A fitted model's guesses for known or invented materials (not simulated directly):

With ML-r2SCAN+rVV10 with HSE06 band edges, we obtain for the PbWO4(001) (scheelite type)/Ag(111) interface a Schottky barrier Φ_n of 1.20 eV.
Calculations on the LaScO3(001) (orthorhombic perovskite type)/Bi(0001) interface with ML-r2SCAN+rVV10 with HSE06 band edges yield a Schottky barrier Φ_n of 3.11 eV.
Calculations on Ti(0001) on ScPO4(100) (zircon structure) with ML-r2SCAN+rVV10 with HSE06 band edges yield a Schottky barrier Φ_n of 1.77 eV.
Calculations on the Ta2O5(100) (B-type pentoxide type)/TiN(001) interface with ML-r2SCAN+rVV10 with HSE06 band edges yield a Schottky barrier Φ_n of 0.46 eV.
With ML-r2SCAN+rVV10 with HSE06 band edges, we obtain for the AlF3(01−12) (rhombohedral trifluoride type)/Tl(0001) interface a Schottky barrier Φ_n of 1.30 eV.
Calculations on W(110) on GeO2(100) (rutile structure) with ML-r2SCAN+rVV10 with HSE06 band edges yield a Schottky barrier Φ_n of 0.27 eV.
Calculations on the BP(110) (zinc blende type)/Fe(110) interface with ML-r2SCAN+rVV10 with HSE06 band edges yield a Schottky barrier Φ_n of 1.19 eV.
Calculations on La(001) on LiCl(110) (rock salt structure) with ML-r2SCAN+rVV10 with HSE06 band edges yield a Schottky barrier Φ_n of 2.27 eV.
Calculations on Mo(110) on HfGeO4(001) (scheelite structure) with ML-r2SCAN+rVV10 with HSE06 band edges yield a Schottky barrier Φ_n of 1.95 eV.
With ML-r2SCAN+rVV10 with HSE06 band edges, we obtain for the MgF2(100) (rutile type)/Be(0001) interface a Schottky barrier Φ_n of 3.46 eV.
Calculations on CuZn(110) on CaZrO3(001) (orthorhombic perovskite structure) with ML-r2SCAN+rVV10 with HSE06 band edges yield a Schottky barrier Φ_n of 1.93 eV.
Calculations on Mg(0001) on La2SiO5(100) (X1 oxyorthosilicate structure) with ML-r2SCAN+rVV10 with HSE06 band edges yield a Schottky barrier Φ_n of 1.69 eV.
Calculations on the La2SiO5(−101) (X1 oxyorthosilicate type)/Y(0001) interface with ML-r2SCAN+rVV10 with HSE06 band edges yield a Schottky barrier Φ_n of 1.44 eV.
With ML-r2SCAN+rVV10 with HSE06 band edges, we obtain for the KMgF3(110) (cubic perovskite type)/Ag(001) interface a Schottky barrier Φ_n of 3.33 eV.
With ML-r2SCAN+rVV10 with HSE06 band edges, we obtain for the LaScO3(100) (orthorhombic perovskite type)/Rh(111) interface a Schottky barrier Φ_n of 2.76 eV.
Calculations on the ZnWO4(010) (wolframite type)/Rh(001) interface with ML-r2SCAN+rVV10 with HSE06 band edges yield a Schottky barrier Φ_n of 0.82 eV.